Learned estimates of DFT results for materials that may not exist (not first-principles results)

formula & space group & system & functional & remark & result \\
\hline
CoF$_2$(100) [P4$_2$/mnm]/AlGaN$_2$(100) [Pmc2$_1$] [wurtzite (11-20)] heterointerface & - & - & ML-r2SCAN+rVV10 with HSE06 band edges & - & E$_v$(CoF$_2$) - E$_v$(AlGaN$_2$) 0.02 eV \\
FeNiIrGa & F-43m & - & ML-DFT (r2SCAN) & - & predicted band gap 0.00 eV \\
Ba$_2$IPdO$_6$ & P2$_1$/c, No. 14 & - & ML-r2SCAN and HSE06 & - & ion-clamped dielectric constant 5.07 \\
I4/mmm Ba2PbO4(110) on P42/mnm MgTa2O6(101) & - & - & ML-r2SCAN+rVV10 & this method failed a lab check & work of separation 1.54 J/m^2 \\
AgNbO$_3$/SrTiO$_3$ heterojunction, pseudomorphic on CaGeO$_3$(001) & - & - & an ML model of a dielectric-dependent hybrid + spin-orbit coupling & this method failed a lab check & E$_v$(AgNbO$_3$) - E$_v$(SrTiO$_3$) 0.91 eV \\
Zr$_8$Nb$_3$Al$_4$Ni$_3$ & P1, No. 1 & - & ML-DFT (r2SCAN) & - & incompressibility 125 GPa \\
V$_2$Te$_3$ & R$\bar{3}$c, No. 167 & - & ML-DFT (r2SCAN) & - & ω$_p$ 1.31 eV \\
InGaO3 & R-3 & N on O's site & ML-hybrid DFT (HSE06) & further charges may be stable & trap level E$_t$ − E$_v$ (+/0) 1.36 eV \\
Ni$_{0.57}$Sr$_{0.13}$B$_{0.3}$ glass & - & - & ML-DFT (r2SCAN) & a learned potential made the glass & mass density 6.44 g cm⁻³ \\
amorphous Si65Sr35 oxynitride with 35% N & - & - & ML-DFT (r2SCAN) & a learned potential made the glass & predicted band gap including tail states 3.25 eV \\
NbS$_2$/1L-GeS & - & - & ML-r2SCAN+rVV10 with HSE06 band edges & this method failed a lab check & electron barrier height 2.21 eV \\
Cu3Au(111) on Y2Si2O7(111) (thortveitite structure) & - & - & ML-r2SCAN+rVV10 & this method failed a lab check & work of separation 0.79 J/m^2 \\
Rb2BaUTe4 & P2/m & interstitial H & an ML model of the study of a defect (r2SCAN+rVV10, against HSE06's band edges) & further charges may be stable & E$_{form}$ (mid-gap Fermi level, growth conditions favoring the defect) 1.48 eV \\
RbLiZrTe$_3$ & P2$_1$/m, No. 11 & - & ML-r2SCAN+rVV10 & - & valence-band hole effective mass 0.57 m_e \\
Ga$_3$Ni$_6$MoIr$_6$ & P4/mmm, No. 123 & - & ML-DFT (r2SCAN) & - & shear modulus 117 GPa \\
InAs$_{0.8125}$P$_{0.1875}$/In$_{0.5625}$Al$_{0.4375}$As$_{0.75}$Sb$_{0.25}$ heterojunction, pseudomorphic on GaSb(001) & - & - & ML-HSE06 + spin-orbit coupling & this method failed a lab check & E$_c$(In$_{0.5625}$Al$_{0.4375}$As$_{0.75}$Sb$_{0.25}$) - E$_c$(InAs$_{0.8125}$P$_{0.1875}$) 0.52 eV \\